Q: What does ML-r²SCAN+rVV10 give for a neutral gold-site vacancy (V_Au) in trigonal RbAu3S2 in P-3m1, trigonal (Au-rich regime)?
A: The defect formation energy is 0.94 eV.

Task: estimate the ML-DFT-r2SCAN result for a neutral Zr vacancy in ZrTiSi2 in P21/m (Zr-rich).
Answer: defect formation energy 4.06 eV